Neural-network predictions for possibly hypothetical materials (not simulated directly).

Calculations on trigonal Sc₈Au₂C₃N₃ (P3̄m1, No. 164) with ML-r2SCAN yield an interband ε_2 at 0.5 eV of 37.3.
Calculations on monoclinic C₄H₄AtLiO₅ (P2₁/c, No. 14) with ML-r2SCAN+rVV10 shifted to the HSE06 gap yield a predicted blueshift of the absorption onset from the bandgap of 0.083 eV.